# Approximate values from a learned model (not simulated directly)

## La2TiO5 (P2_1/c, No. 14), neutral vacancy on the O sublattice, O-rich
ML-r2SCAN results
formation energy E_f: 6.06 eV

## RbSr7Bi2SbTe3 (P21/m), neutral Te vacancy, Te-rich
ML-r2SCAN+rVV10 results
formation energy E_f: 4.61 eV

## Ga4HgS2 (Cmcm, No. 63)
ML-r2SCAN results
room-temperature resistivity: 61 μΩ·cm

## CoSr2AlO4F (I4/mcm, No. 140), vacancy on the O sublattice
ML-HSE06 results
remark: further charges may be stable
(+1/0) charge transition level above the VBM: 2.11 eV

## non-crystalline TaGeSiSb (atomic ratio Ta:Ge:Si:Sb = 37:8:4:51)
ML-r2SCAN+rVV10 results
remark: a learned potential made the glass
elastic modulus (E): 71 GPa

## VMo2Pd8 (P63/m)
ML-r2SCAN results
formation energy per atom: -0.12 eV per atom

## Lu2HfS5 (C2/m, No. 12)
ML-r2SCAN results
r2SCAN high-frequency relative permittivity: 6.06

## Sn8Ga4NbSb3N16 (P1, No. 1)
ML-HSEsol results
estimated energy band gap: 1.02 eV

## C7H6AuI3N2 (Cc, No. 9)
ML-r2SCAN+rVV10 results
effective mass of holes: 2.24 mₑ

## Zr2Ga (P6_3/mmc, No. 194)
ML-r2SCAN, quasi-harmonic to first order results
direction-averaged linear expansion coefficient α_L(300 K) computed with the r2SCAN functional: 8.6 10⁻⁶/K

## C4H16As2N2O8 (P2_1/c, No. 14)
ML-r2SCAN+rVV10 results
effective mass of holes: 15.7 mₑ

## orthorhombic TiSi(001) deposited on SnSe(010) [Cmcm]
ML-r2SCAN+rVV10 results
remark: this method failed a lab check
work of separation W_sep: 1.05 J/m^2

## BaLaCuSe2S (Cmcm, No. 63)
ML-r2SCAN results
r2SCAN high-frequency relative permittivity: 6.43

## amorphous S78Al11Y11 oxynitride with 5% N
ML-HSE06 results
remark: a learned potential made the glass
estimated E_gap (incl. tail states): 5.25 eV

## La2MnCuN(113) surface (P4/mmm, No. 123)
ML-r2SCAN results
workfunction: 2.69 eV

## Be3CdSe4 (P-43m, No. 215)
ML-r2SCAN and r2SCAN+rVV10 results
electronic part of the relative permittivity (ε_el): 5.85

## amorphous Sr48La29Ti23 oxide
ML-r2SCAN with HSE06's shift results
remark: a learned potential made the glass; this method failed a lab check
estimated Tauc-plot optical bandgap: 4.62 eV

## ordered Mg0.5Zn0.5Ag (I-4m2, No. 119)
ML-r2SCAN results
estimated energy band gap: 0.00 eV

## Ag4HgGe2S7 (Cc), Y on S's site, in the growth that favours it most
ML-r2SCAN with HSE06 band edges results
remark: further charges may be stable
formation energy for E_F in the middle of the band gap: 2.52 eV

## Cs3Rb7Pd3S8 (Imm2, No. 44), vacancy on the Pd sublattice
ML-HSE06 results
remark: further charges may be stable
(0/-1) charge transition level above the VBM: 0.96 eV

## AgBrSe (P42/mmc), neutral Ag vacancy, Ag-rich
ML-r2SCAN+rVV10 results
formation energy E_f: 0.46 eV

## CuNi3H8 (Pm-3m, No. 221)
ML-r2SCAN results
incompressibility: 140 GPa

## Rb6MnSbO16 (P-4, No. 81)
ML-PBEsol results
estimated energy band gap: 0.43 eV

## non-crystalline Si26.9Al8.8Ta2.7O36.9N24.6
ML-r2SCAN results
remark: a learned potential made the glass
estimated E_gap (incl. tail states): 2.88 eV